# Values estimated by a neural network for materials that may not exist

crystal; symmetry; method; electronic permittivity
orthorhombic BaSrZr2S6; Pmc2_1, No. 26; ML-DFT (r2SCAN); 8.0
orthorhombic CsKCu2TeS; Pmmn, No. 59; ML-r²SCANh; 4.17
rhombohedral PtMnO3; R-3, No. 148; ML-PBEsol+U; 11.8
monoclinic CrHfF6·4H2O; P2_1/c, No. 14; ML-hybrid DFT (HSE06); 2.17
tetragonal KBa3NbPbO8; I4/mcm, No. 140; ML-hybrid DFT (HSE06); 4.00
tetragonal BaLiSeF; P4/nmm, No. 129; ML-r²SCAN and r²SCAN+rVV10; 3.91
triclinic ScSbTe3; P1, No. 1; ML-hybrid DFT (HSE06); 13.9
tetragonal Al4SnGeSe2; I-42d, No. 122; ML-DFT (r2SCAN); 9.7